# Estimates from a network trained on simulations for materials that may not exist

ML-r2SCAN+rVV10 run on C11H10ClN3O (No. 2) finished: elastic tensor component C66 = 6 GPa
ML-r2SCAN run on Ga2PtSc (No. 63) finished: elastic tensor component C66 = 45 GPa
ML-r2SCAN+U+rVV10 run on H2O5Si2 (No. 12) finished: elastic tensor component C66 = 37 GPa
ML-r2SCAN run on CN5Zr6 (No. 12) finished: elastic tensor component C66 = 165 GPa
ML-r2SCAN run on RbAlH3 (Pnma) finished: elastic tensor component C66 = 11 GPa
ML-r2SCAN run on Ba2CoLiN (No. 123) finished: elastic tensor component C66 = 11 GPa
ML-r2SCAN run on Al2Ga2O9Sb2 (No. 55) finished: elastic tensor component C66 = 86 GPa
ML-r2SCAN run on AsIO4Sr2 (No. 14) finished: elastic tensor component C66 = 19 GPa